Machine-learning estimates, not calculations

## orthorhombic YSi(001) on top of trigonal Ta2C(0001)
ML-predicted r2SCAN+rVV10 results
work of separation (WoS): 3.21 J/m2

## monoclinic CoGe(110) on top of cubic PbS(100)
ML-predicted r2SCAN+rVV10 results
remark: this method failed a lab check: work of separation
work of separation (WoS): 1.4 J/m2

## orthorhombic Sr3As4(110) on top of tetragonal Ba3In2O6(001)
ML-predicted r2SCAN+rVV10 results
work of separation (WoS): 0.77 J/m2

## tetragonal Sn(110) on top of rock-salt LuN(100)
ML-predicted r2SCAN+rVV10 results
remark: this method failed a lab check: work of separation
work of separation (WoS): 0.9 J/m2

## cubic Hg3S2Cl2(100) on top of cubic ScNiBi(100)
ML-predicted r2SCAN+rVV10 results
work of separation (WoS): 1.84 J/m2

## Nb(110)/PbF2(110)
ML-predicted r2SCAN+rVV10 results
remark: this method failed a lab check: a work of adhesion's change between two substrates
interfacial cleavage energy: 1.34 J/m2

## orthorhombic InS(101) on top of cubic PbSe(110)
ML-predicted r2SCAN+rVV10 results
work of separation (WoS): 0.5 J/m2

## hexagonal Hf5Ge3(0001) on top of trigonal AgScSe2(0001)
ML-predicted r2SCAN+rVV10 results
remark: this method failed a lab check: work of separation
work of separation (WoS): 2.46 J/m2

## cubic MgRh2O4(110) on top of hexagonal SrAs(10-10)
ML-predicted r2SCAN+rVV10 results
work of separation (WoS): 3.44 J/m2

## tetragonal TiAl3(101) on top of hexagonal Ru(10-11)
ML-predicted r2SCAN+rVV10 results
work of separation (WoS): 5.02 J/m2

## palmierite-type Ba3P2O8(0001) on top of cubic Rb2Se(111)
ML-predicted r2SCAN+rVV10 results
work of separation (WoS): 0.76 J/m2

## Fd-3m Ti2C(111) on P-3m1 Nd2O3(0001)
ML-predicted r2SCAN+rVV10 results
remark: this method failed a lab check: work of separation
work of separation (WoS): 2.53 J/m2

## orthorhombic TiGe2(111) on top of monoclinic LaNbO4(110)
ML-predicted r2SCAN+rVV10 results
remark: this method failed a lab check: work of separation
work of separation (WoS): 0.68 J/m2

## Co(0001)/MoN(10−11)
ML-predicted r2SCAN+rVV10 results
remark: this method has passed no lab check, and failed one on pairs that react
interfacial cleavage energy: 3.41 J/m2

## monoclinic Nb2Se3(10-1) on top of cubic BAs(110)
ML-predicted r2SCAN+rVV10 results
remark: this method failed a lab check: work of separation
work of separation (WoS): 0.71 J/m2